La2PdGa7 (#109) by ML-DFT (r2SCAN) -> interband imaginary permittivity ε″ at 2 eV 26.2
SrZn3F8 (#8) by ML-DFT (r2SCAN) -> C11 103 GPa